Predictions of a model fitted to DFT for real and hypothetical materials (not first-principles results):

When Fm-3m Au(111) on P63/mmc SrCuAs(11-20) is calculated with ML-r2SCAN+rVV10 with HSE06 band edges (remark: this method failed a lab check), the electron barrier is 0.55 eV. When a LaPd<sub>3</sub>(111) contact on InGaN<sub>2</sub>(010) [wurtzite (10-10)] is calculated with ML-r2SCAN+rVV10 with HSE06 band edges (remark: this method failed a lab check), the electron barrier is 0.22 eV.